Machine-learning estimates, not calculations

crystal & method & remark & result \\
\hline
Ni$_{3}$S$_{2}$ (10$\bar{1}$1)/Ni$_{3}$Sn$_{4}$ (001) & ML-estimated r2SCAN+rVV10 & - & interface separation energy 1.48 J m-2 \\
Cmcm TiSi2(010) on Pm-3m Cu3Au(110) & ML-estimated r2SCAN+rVV10 & - & interface separation energy 3.57 J m-2 \\
Ni (111)/Hf$_{2}$Si (101) & ML-estimated r2SCAN+rVV10 & - & interface separation energy 3.96 J m-2 \\
Ni (111)/NaLuS$_{2}$ (10$\bar{1}$4) & ML-estimated r2SCAN+rVV10 & this method failed a lab check: work of separation & interface separation energy 1.42 J m-2 \\
Pd(001) on TiSi2(010) (C49 structure) & ML-estimated r2SCAN+rVV10 & this method has passed no lab check, and failed one on pairs that react & work of interfacial separation per unit area 4.52 J m-2 \\
Mo$_{3}$Ge (110)/LaYO$_{3}$ (100) & ML-estimated r2SCAN+rVV10 & this method failed a lab check: work of separation & interface separation energy 2.27 J m-2 \\
TiSi$_{2}$ (010) (Cmcm)/HgF$_{2}$ (111) & ML-estimated r2SCAN+rVV10 & this method failed a lab check: work of separation & interface separation energy 3.21 J m-2 \\
Pnnm In4Te3(010) on Fm-3m KCl(100) & ML-estimated r2SCAN+rVV10 & - & interface separation energy 0.16 J m-2 \\
P21/m MoTe2(001) on Pnma SrCaGe(100) & ML-estimated r2SCAN+rVV10 & this method failed a lab check: work of separation & interface separation energy 0.79 J m-2 \\
Ti$_{2}$O (01$\bar{1}$1)/Cu$_{2}$HgSiTe$_{4}$ (110) & ML-estimated r2SCAN+rVV10 & this method failed a lab check: work of separation & interface separation energy 1.94 J m-2 \\
Pt$_{2}$Si (100)/VN (100) & ML-estimated r2SCAN+rVV10 & - & interface separation energy 1.79 J m-2 \\
CrB (010)/PrMg (110) & ML-estimated r2SCAN+rVV10 & - & interface separation energy 3.22 J m-2 \\